Properties predicted by machine learning (not calculations).

O migration by the vacancy mechanism in Ti6OS2 (C2/m) (path: the easiest) was studied in ML-r²SCAN on a learned potential's paths, where its activation barrier for hopping equals 2.44 eV. The (100) surface of Sr2Mg3C3P2 (Pnma) was studied in ML-RPBE, where its hydrogen adsorption energy calculated with the RPBE functional equals 0.17 eV. Within ML-r²SCAN with HSE06 band edges, Al_Zn in ordered Hg₀.₈Zn₀.₂S (R3m) (remark: further charges may be stable) is found to have a (1+/0) CTL above the VBM of 0.72 eV. Within ML-DFT-HSE06, the (0001) surface plane of BaCa₂As₂ (P-3m1) (from the bulk band edges) is found to have an ionisation energy of 3.34 eV.